These calculated values have been blurred a little, so none is exact

approximate HSE06 predicts that the N_O-Y_Hf pair in HfZrO4 (Pc) (an ordered alloy) (remark: N_O–Y_Hf(+1) is lower with its parts further apart) has a ε(+1/0) − E_V of 2.3 eV.
approximate HSE06 gives the C_Si-Cu_i complex in silicon (remark: the host may rearrange around C_Si–Cu_i(-1)) a defect-pair binding energy for C_Si(0) + Cu_i(0) + e⁻ → C_Si–Cu_i(-1) of 0.28 eV.
approximate HSE06 gives arsenic in place of one nitrogen atom in wurtzite AlN (remark: As_N can rearrange into a lower defect) a ε(+3/+2) − E_V of 0.2 eV.
approximate HSE06 gives a nearest-neighbor pair of a tantalum atom occupying a hafnium site and substitutional aluminum on the hafnium sublattice in monoclinic HfO2 an energy lowering upon pairing, Al_Hf(-1) + Ta_Hf(-1) → Al_Hf–Ta_Hf(-2) of 0.02 eV.
approximate HSE06 gives In replacing a Cd atom next to In replacing a Cd atom in zinc-blende CdTe an energy gain upon In_Cd(+1) + In_Cd(+1) → In_Cd–In_Cd(+2) of -0.26 eV.
approximate HSE06 predicts that F occupying one O site next to B substituting for Be in wurtzite BeO (P63mc) (remark: B_Be–F_O can rearrange into a lower defect) has a neutral binding energy of 2.99 eV.
approximate HSE06 gives the nearest-neighbour configuration of the Si_Al substitutional defect and Te on the As sublattice in zinc-blende AlAs (F-43m) a binding energy (positive if they attract) (Si_Al(+1) + Te_As(+1) + 2 e⁻ → Si_Al–Te_As(0)) of 1.12 eV.
approximate HSE06 predicts that zinc hopping via vacancies in In2O3 (Ia-3) (bixbyite, on In's site, paired with a vacancy of In, charge -4) (remark: The guest and the vacancy have formal charges of one sign, so they may repel, and be kept together only by the definition) has an energy barrier for diffusion (excluding formation) (in all three dimensions) of 2.06 eV.